Estimated by a model fitted to DFT

crystal  method  remark  ideal work of separation [J/m²]
HfB2(11-20)/Ni2In3(10-10)  ML-predicted r²SCAN+rVV10  -  3.16
Pm-3m LuMg(110) on P-3m1 BaMg2As2(10-11)  ML-predicted r²SCAN+rVV10  this method failed a lab check: work of separation  0.96
Ni(100)/MgPd(110)  ML-predicted r²SCAN+rVV10  -  3.24
NiSb(0001)/LaTe(100)  ML-predicted r²SCAN+rVV10  -  2.13